A fitted model's guesses for possibly hypothetical materials.

BeZn3Si5NiN10 (space group P3221)
functional: ML-DD-r2SCANH with spin-orbit coupling
predicted band gap: 3.90 eV

monoclinic Ca3Ge2As4 (space group P21/c)
functional: ML-G0W0 with spin-orbit coupling
predicted band gap: 1.42 eV

BiNbO4 (space group C2/c)
functional: ML-HSE06 hybrid DFT
predicted band gap: 3.78 eV

AgSbTeS (space group P21)
functional: ML-HSEsol
predicted band gap: 1.12 eV

monoclinic NiCdGaS3 (space group Cm)
functional: ML-DD-r2SCANH with spin-orbit coupling
predicted band gap: 1.32 eV

orthorhombic TlAg2SbS4 (space group Ama2)
functional: ML-HSE06 hybrid DFT
predicted band gap: 2.12 eV

monoclinic Sn3Ge9S16O8 (space group P21/m)
functional: ML-G0W0 with spin-orbit coupling
predicted band gap: 3.28 eV

monoclinic Cs3LaF6 (space group Pm)
functional: ML-GW (G0W0 from r2SCAN)
predicted band gap: 9.94 eV

triclinic C32H28Br2AgN4 (space group P-1)
functional: ML-HSE06 hybrid DFT
predicted band gap: 2.05 eV

orthorhombic Ru2MnCu (space group Imm2)
functional: ML-HSE06 hybrid DFT
predicted band gap: 0.00 eV

GaSbSeS2 (space group Pnma)
functional: ML-HSE06+D3
predicted band gap: 2.09 eV

triclinic Cs2Hg2F7 (space group P-1)
functional: ML-HSE06 hybrid DFT
predicted band gap: 0.35 eV